Estimated by a model fitted to DFT

Task: estimate the ML-estimated r2SCAN+rVV10 result for Fm3̄m ScS(100) deposited on P4₃2₁2 SiO₂(001) (remark: this method failed a lab check: work of separation).
Answer: ideal work of separation (W_sep) 2.3 J/m^2

Q: What does ML-estimated r2SCAN+rVV10 give for the Sr(111)/CaMoO₄(112) interface (remark: this method failed a lab check: a work of adhesion's change between two substrates)?
A: The separation work is 1.2 J/m^2.

Q: What does ML-estimated r2SCAN+rVV10 give for Fm3̄m NiSi₂(110) deposited on P6₃/mmc LiO(112̄0) (remark: this method failed a lab check: work of separation)?
A: The ideal work of separation (W_sep) is 1.1 J/m^2.

Q: What does ML-estimated r2SCAN+rVV10 give for I4/mcm W5Si3(110) on Pnma Sn2S3(001) (remark: this method failed a lab check: work of separation)?
A: The ideal work of separation (W_sep) is 2.3 J/m^2.

Task: estimate the ML-estimated r2SCAN+rVV10 result for the Ta(110)/NaF(001) interface (remark: this method failed a lab check: a work of adhesion's change between two substrates).
Answer: separation work 0.5 J/m^2

Task: estimate the ML-estimated r2SCAN+rVV10 result for Pm3̄m TiIr₃(110) deposited on R3̄m CuRhO₂(101̄4) (remark: this method failed a lab check: work of separation).
Answer: ideal work of separation (W_sep) 3.3 J/m^2

Task: estimate the ML-estimated r2SCAN+rVV10 result for P63/mmc C(0001) on P42/nmc ZrO2(101) (remark: this method failed a lab check: work of separation).
Answer: ideal work of separation (W_sep) 0.3 J/m^2

Task: estimate the ML-estimated r2SCAN+rVV10 result for Fm3̄m Au(111) deposited on Pbcn MgNb₂O₆(010) (remark: this method failed a lab check: work of separation).
Answer: ideal work of separation (W_sep) 0.6 J/m^2